All values below are estimates from a machine-learned model of what the named method would give, not calculations or measurements. Some random noise has been added.

Based on ML-estimated r2SCAN, the dopant segregation energy (positive if the dopant prefers the semiconductor interior to every interface site) for Ni at an interstitial site at an interface site in the Pb/Si(001) stack (remark: an idealized interface) is estimated at -0.6 eV.
Based on ML-estimated r2SCAN, the best-site segregation energy (interface minus semiconductor interior) for a single N interstitial at the Ti (hcp)/Si(001) interface (remark: an idealized interface) is estimated at -2.6 eV.
Checked the ML-estimated r2SCAN segregation energy (negative when the best interface site is more stable than a site inside the semiconductor) for Er on Si(110) with C on a host lattice site at the interface (remark: an idealized interface) and got -1.16 eV.
ML-estimated r2SCAN | Ta at an interstitial site where WSi2 meets Ge(001) (remark: an idealized interface) | segregation energy (best interface site versus semiconductor bulk, negative values favour pile-up) | about -3.8 eV
For a system consisting of Zn at a site normally held by Si where Ni3Ge meets Si(001) (remark: an idealized interface), the ML-estimated r2SCAN segregation energy (best interface site versus semiconductor bulk, negative values favour pile-up) is -1.7 eV.
Here the segregation energy (minimum dopant energy over interface sites minus its energy within the semiconductor) for the S_i defect at the buried interface of Hf5Ga3-covered Si(001) (remark: an idealized interface) is given by ML-estimated r2SCAN as -3.04 eV.
For a system consisting of TiPt3 on Si(111) with the Mn_i defect at the interface (remark: an idealized interface), the ML-estimated r2SCAN interface segregation energy is -1.5 eV.
